Approximate values: calculated results with some random noise added.

Approximate PBE0 puts the E_bind (> 0 is attractive) for Ca_Al⁰ + Cuᵢ⁺³ → (Ca_Al-Cuᵢ)⁺³ for a copper–calcium defect pair (Cuᵢ–Ca_Al) in corundum (Al₂O₃) (remark: Ca_Al–Cu_i(+3) may not be converged) at 0.97 eV.
[approximate r2SCAN meta-GGA] The segregation energy normalised per defect for a Σ11(113) Ir GB with N inserted interstitially at position 1 is about -1.0 eV.
Applied to Feᵢ diffusion in bixbyite Sc₂O₃ (Ia-3, q = +1, unpaired electrons: 3), approximate r2SCAN meta-GGA gives the barrier to long-range migration in three dimensions as 1.47 eV.
Approximate r²SCAN+rVV10 with HSE06 band edges predicts the conduction band offset of the film with respect to the substrate for the cubic GeTe(100)/tetragonal ZnF₂(100) heterojunction to be about 0.4 eV.
For a tin–boron defect pair (Sn_Ge–B_Ge) in Ge, the E_bind (> 0 is attractive) for E_F = E_v + E_g/2 expected from approximate HSE06 hybrid DFT is -0.04 eV.
Density functional theory with approximate HSE06 hybrid DFT puts the E_bind (> 0 is attractive) for neutral pair from neutral constituents for Nb on Zr's site next to Si on Zr's site in monoclinic ZrO2 (P21/c) at about 0.1 eV.
For the conduction band offset of the top layer with respect to the bottom layer of a bilayer with In2Se3-tet on top of WTe₂, approximate r²SCAN+rVV10 with HSE06 band edges yields -0.2 eV.
Our approximate HSE06 hybrid DFT estimate of the metastable (+2/+3) charge transition level below the CBM for a scandium–chlorine defect pair (Sc_Zr–Cl_O) in m-ZrO₂ is about 4.49 eV.
For Agᵢ diffusion in rhombohedral LaAlO₃ (R-3c, q = +1), the barrier to long-range migration in three dimensions expected from approximate HSE06 hybrid DFT is 0.97 eV.
Q: What is the approximate HSE06 hybrid DFT E_bind (> 0 is attractive) for neutral pair from neutral constituents for an oxygen–lithium defect pair (O_N–Li_Al) in AlN? A: 5.99 eV.
Evaluating the metastable (+4/+5) charge transition level above the VBM for C on O's site next to N on O's site in monoclinic HfO2 (P21/c) (remark: the host may rearrange around C_O–N_O(+5); a level of C_O–N_O may be missing) with approximate HSE06 hybrid DFT gives 3.36 eV.
Estimated E_bind (> 0 is attractive) for Sb_Sn⁺¹ + Zn_Sn⁻¹ → (Sb_Sn-Zn_Sn)⁰ for a zinc–antimony defect pair (Zn_Sn–Sb_Sn) in rutile SnO₂ (approximate HSE06 hybrid DFT): 0.39 eV.
The ΔE_seg (GaAs bulk → interface) obtained with approximate HSE06 hybrid DFT for Sb in place of As at the interface of Al0.5Ga0.5As on GaAs(001) (1.56×10¹⁴ per cm²) is about 0.0 eV.
Here the Schottky barrier height for electrons for a HfRu contact on 6H-SiC(000-1) (remark: this method failed its lab check) is given by approximate r²SCAN with HSE06 band edges as 1.54 eV.
The entry for Sb in place of As or P at the interface of In0.5Ga0.5As on InP(001) (1.43×10¹⁴ per cm²) records the approximate r2SCAN meta-GGA energy on the P site in the fourth atomic layer of InP relative to the main interface site as 0.09 eV.
Approximate HSE06 hybrid DFT puts the barrier to long-range migration in three dimensions for migration of the Se_As–Va_As pair in AlAs (q = -2) at about 2.63 eV.
